Approximate values from a learned model for materials that may not exist:

an ML model of a dielectric-dependent hybrid + SOC gives Ba0.5Ca0.5HfO3/Sr0.5Pb0.5SnO3 on YSc0.25In0.75O3(001) (remark: this method failed a lab check) a valence band offset ΔE$_v$ (positive if lower in Sr$_{0.5}$Pb$_{0.5}$SnO$_3$) of -0.94 eV. an ML model of a dielectric-dependent hybrid + SOC predicts that the AgNbO$_3$/KTaO$_3$ heterojunction (substrate: BiInO$_3$(001)) (remark: this method failed a lab check) has a valence band offset ΔE$_v$ (positive if lower in KTaO$_3$) of 0.67 eV. an ML model of a dielectric-dependent hybrid + SOC gives the β-(In$_x$Ga$_{1-x}$)$_2$O$_3$ (x = 0.125)/β-ScLu$_x$Ga$_{1-x}$O$_3$ (x = 0.5) heterojunction (substrate: β-Al$_{0.75}$Ga$_{1.25}$O$_3$(001)) (remark: this method failed a lab check) a valence band offset ΔE$_v$ (positive if lower in β-ScLu$_{0.5}$Ga$_{0.5}$O$_3$) of -0.24 eV. an ML model of a dielectric-dependent hybrid + SOC predicts that the PbSnO3/PbZrxTi1−xO3 (x = 0.75) heterojunction, coherently strained to (001)-oriented BiAl0.25Sc0.75O3 (remark: this method failed a lab check) has a valence band offset ΔE$_v$ (positive if lower in PbZr$_{0.75}$Ti$_{0.25}$O$_3$) of -0.39 eV. an ML model of a dielectric-dependent hybrid + SOC gives the BiGaO$_3$/Ba$_{0.5}$Ca$_{0.5}$Hf$_{0.25}$Ti$_{0.75}$O$_3$ heterojunction (substrate: SrTiO$_3$(001)) (remark: this method failed a lab check) a valence band offset ΔE$_v$ (positive if lower in Ba$_{0.5}$Ca$_{0.5}$Hf$_{0.25}$Ti$_{0.75}$O$_3$) of 1.01 eV. an ML model of a dielectric-dependent hybrid + SOC predicts that β-Ga2O3/β-Al0.25Ga1.75O3 on β-Al0.5In0.5GaO3(−201) (remark: this method failed a lab check) has a valence band offset ΔE$_v$ (positive if lower in β-Al$_{0.25}$Ga$_{1.75}$O$_3$) of 0.01 eV. an ML model of a dielectric-dependent hybrid + SOC predicts that the SrTi$_x$Ge$_{1-x}$O$_3$ (x = 0.75)/Y$_x$Bi$_{1-x}$ScO$_3$ (x = 0.5) heterojunction (substrate: KNbO$_3$(001)) (remark: this method failed a lab check) has a valence band offset ΔE$_v$ (positive if lower in Y$_{0.5}$Bi$_{0.5}$ScO$_3$) of -0.69 eV. an ML model of a dielectric-dependent hybrid + SOC predicts that Ca0.5Pb0.5ZrO3/BaSn0.5Ge0.5O3 on Ba0.5Sr0.5Zr0.75Hf0.25O3(001) (remark: this method failed a lab check) has a valence band offset ΔE$_v$ (positive if lower in BaSn$_{0.5}$Ge$_{0.5}$O$_3$) of 0.95 eV. an ML model of a dielectric-dependent hybrid + SOC predicts that CaSnO3/BiAl0.25Sc0.75O3 on SrSnO3(001) (remark: this method failed a lab check) has a valence band offset ΔE$_v$ (positive if lower in BiAl$_{0.25}$Sc$_{0.75}$O$_3$) of -1.51 eV. an ML model of a dielectric-dependent hybrid + SOC gives the β-(Al$_x$Ga$_{1-x}$)$_2$O$_3$ (x = 0.75)/β-AlGaO$_3$ heterojunction (substrate: β-Al$_{0.5}$In$_{0.25}$Ga$_{1.25}$O$_3$(001)) (remark: this method failed a lab check) a valence band offset ΔE$_v$ (positive if lower in β-AlGaO$_3$) of -0.17 eV. an ML model of a dielectric-dependent hybrid + SOC predicts that the NaTaO$_3$/NaTa$_x$Nb$_{1-x}$O$_3$ (x = 0.75) heterojunction (substrate: SrTiO$_3$(001)) (remark: this method failed a lab check) has a valence band offset ΔE$_v$ (positive if lower in NaTa$_{0.75}$Nb$_{0.25}$O$_3$) of -0.08 eV. an ML model of a dielectric-dependent hybrid + SOC gives the PbZr$_x$Hf$_{1-x}$O$_3$ (x = 0.5)/LaScO$_3$ heterojunction (substrate: SrHfO$_3$(001)) (remark: this method failed a lab check) a valence band offset ΔE$_v$ (positive if lower in LaScO$_3$) of 0.81 eV.